Surrogate-model predictions

Compound, Space group, System, Method, Remark, Result
β-gallia, -, "interstitial carbon (C(i)) diffusion, 2- charge state", surrogate r2SCAN, -, migration barrier 1.45 eV
monoclinic ZrO2, P21/c, C on Zr's site next to Si on Zr's site, ML-HSE06, -, binding energy (positive if they attract) (between neutral defects) 1.09 eV
zinc-blende ZnS, -, defect pair of a substitutional carbon impurity at the sulfur site and a substitutional zirconium impurity at the zinc site, ML-estimated HSE06, shallow levels aren't counted, transition level above valence band (+1/0) 0.69 eV
HfO2, Pca21, Se on O's site next to interstitial H, surrogate HSE06, -, binding energy (positive if they attract) (Se_O(+4) + H_i(+1) → Se_O–H_i(+5)) -0.36 eV
hexagonal boron nitride, -, defect pair of a substitutional carbon impurity at the boron site and a substitutional gallium impurity at the boron site, estimated HSE06, -, binding energy (positive if they attract) (C_B(+1) + Ga_B(0) → C_B–Ga_B(+1)) 0.42 eV
wurtzite gallium(III) nitride, #186, defect pair of a substitutional germanium impurity at the gallium site and the potassium interstitial, ML-estimated HSE06, shallow levels aren't counted, transition level above valence band (+2/0) 3.15 eV
beta-trisilicon tetranitride, #176, defect pair of a substitutional carbon impurity at the silicon site and a substitutional calcium impurity at the silicon site, estimated HSE06, -, binding energy (positive if they attract) (C_Si(0) + Ca_Si(-2) → C_Si–Ca_Si(-2)) 1.1 eV
antiferrodistortive strontium titanium oxide, -, defect pair of the carbon interstitial and the vanadium interstitial, estimated HSE06, shallow levels aren't counted, transition level above valence band (+2/+1) 2.57 eV